Cu<sub>3</sub>CaO<sub>4</sub> (#15) was studied in ML-HSE06 hybrid DFT, where its estimated band gap equals 2.96 eV. Within ML-r2SCAN+rVV10 with HSE06 band edges, a S interstitial (S<sub>i</sub>) in ordered Mg<sub>0.375</sub>Zn<sub>0.625</sub>Se<sub>0.375</sub>S<sub>0.625</sub> (#58) (under the most favorable growth conditions for the defect) (remark: further charges may be stable) is found to have a formation energy (E<sub>F</sub> = E<sub>g</sub>/2) of 1.54 eV. Within ML-r2SCAN+rVV10, double-layer NbTe<sub>2</sub> (remark: this method failed a lab check) is found to have an interfacial work of separation of 0.452 J/m². La3Tl3Te3As4 (Cm) was studied in ML-HSE06 hybrid DFT, where its estimated band gap equals 0.51 eV. the interface of GaAs with In<sub>0.625</sub>Al<sub>0.3125</sub>Ga<sub>0.0625</sub>P on a (110) GaP<sub>0.25</sub>Sb<sub>0.75</sub> substrate was studied in ML-HSE06 + SOC (remark: this method failed a lab check), where its conduction band offset of the second layer with respect to the first layer equals 0.53 eV. Mg2YNbO6 (R3) was studied in ML-r2SCAN+U (remark: without LO-TO splitting), where its ω<sub>max</sub>(Γ) equals 759 cm^-1. CaScCo<sub>4</sub>P<sub>4</sub> (#123) was studied in ML-r2SCAN meta-GGA, where its intraband plasma frequency equals 3.76 eV. Within ML-r2SCAN+U, BeAtPaO<sub>5</sub> (#15) is found to have an estimated band gap of 1.42 eV. amorphous Mo44B49Si7 was studied in ML-r2SCAN meta-GGA (remark: a learned potential made the glass), where its density equals 7.62 g/cm³. Within ML-r2SCAN meta-GGA, SrAuIn2 (Cmcm) is found to have a formation energy from the elements of -0.64 eV per atom. Within ML-r2SCAN+rVV10, the As(0001)–GaS monolayer interface is found to have an unrelaxed work of separation W<sub>sep</sub> of 0.22 J/m². TaPt3 on AlGaAs2(110) was studied in ML-r2SCAN with HSE06 band edges (remark: this method failed a lab check), where its electron injection barrier equals 0.88 eV. Ge5Te4S6 (P1) was studied in ML-r2SCAN meta-GGA (remark: without LO-TO splitting), where its ω<sub>max</sub>(Γ) equals 406 cm^-1. a film of ZrH<sub>2</sub>(101) on Si(100) was studied in ML-r2SCAN+rVV10 (remark: this method failed a lab check), where its separation work equals 2.13 J/m². tin in titanium at 850 K was studied in ML-r2SCAN meta-GGA, where its grain boundary segregation free energy equals -0.23 eV. Within ML-r2SCAN+rVV10 with HSE06 band edges, a film of TbZn(110) on Ni<sub>2</sub>TeO<sub>4</sub>(010) (Pbam) (remark: this method failed a lab check; 4f levels left out) is found to have an electron injection barrier of 1.09 eV. FeSc2TaO6 (F222) was studied in ML-r2SCAN+rVV10, where its estimated band gap equals 0.36 eV. Within ML-r2SCAN+rVV10, the Mg<sub>4</sub>Be<sub>9</sub>Te<sub>12</sub>S(111) surface (#70) is found to have an IP of 5.55 eV. Within ML-r2SCAN+U+rVV10, C<sub>12</sub>H<sub>24</sub>Br<sub>2</sub>As<sub>4</sub>NiO<sub>18</sub>Sr<sub>2</sub> (#2) is found to have an electron effective mass of 16.5 mₑ. amorphous Hf–Ta–Mg–Al–O (21.4 at.% Hf, 5.2 at.% Ta, 4.5 at.% Mg, 3.5 at.% Al and 65.5 at.% O) was studied in ML-r2SCAN with HSE06's shift (remark: a learned potential made the glass; this method failed a lab check), where its estimated Tauc gap equals 5.13 eV. the Bi<sub>4</sub>Ge<sub>3</sub>O<sub>12</sub>(100)/LaBO<sub>3</sub>(101) interface was studied in ML-r2SCAN+rVV10 with HSE06 band edges, where its valence band offset of the film with respect to the substrate equals 0.17 eV. Within ML-HSE06 hybrid DFT, an interstitial H atom (H<sub>i</sub>) in Li<sub>2</sub>CN<sub>2</sub> (#139) (remark: further charges may be stable) is found to have a (0/+) level relative to the valence band maximum of 2.72 eV. Within ML-r2SCAN meta-GGA, CuMo<sub>2</sub>GaS<sub>4</sub> (#82) is found to have an estimated band gap of 0.36 eV. Within ML-r2SCAN with HSE06 band edges, Cl on the S site (Cl<sub>S</sub>) in MgS (#160) (under the most favorable growth conditions for the defect) (remark: further charges may be stable) is found to have a formation energy (E<sub>F</sub> = E<sub>g</sub>/2) of -0.32 eV. Within ML-r2SCAN+D4, Mg<sub>2</sub>NbB<sub>6</sub> (#191) is found to have a B<sub>0</sub> of 200 GPa. the Gd<sub>3</sub>GeO<sub>5</sub>N(221) surface (#36) was studied in ML-r2SCAN meta-GGA, where its surface energy per unit area equals 1.18 J/m². amorphous CuLaSi (atomic ratio Cu:La:Si = 68:10:22) was studied in ML-r2SCAN meta-GGA (remark: a learned potential made the glass), where its density equals 7.24 g/cm³. the interface of In<sub>0.4375</sub>Al<sub>0.125</sub>Ga<sub>0.4375</sub>P with In<sub>0.625</sub>Ga<sub>0.375</sub>P on a (001) GaAs substrate was studied in ML-HSE06 + SOC (remark: this method failed a lab check), where its valence band offset of the first layer with respect to the second layer equals -0.12 eV. Within ML-r2SCAN+rVV10, the Au(001)/ruthenium diboride-type RuB<sub>2</sub>(110) interface (remark: this method failed a lab check) is found to have an ideal work of separation (W<sub>sep</sub>) of 2.81 J/m². HfCo<sub>2</sub>TiO (#150) was studied in ML-r2SCAN meta-GGA, where its intraband plasma frequency equals 1.59 eV. Within ML-r2SCAN+rVV10 with HSE06 band edges, the Cu(100)–HfS<sub>2</sub> monolayer interface (remark: this method failed a lab check) is found to have an electron injection barrier of 0.29 eV. amorphous Ta–Bi–Nb–O (17.2 at.% Ta, 13.6 at.% Bi, 1.6 at.% Nb and 67.5 at.% O) was studied in ML-r2SCAN meta-GGA (remark: a learned potential made the glass), where its low-frequency dielectric constant equals 24.8.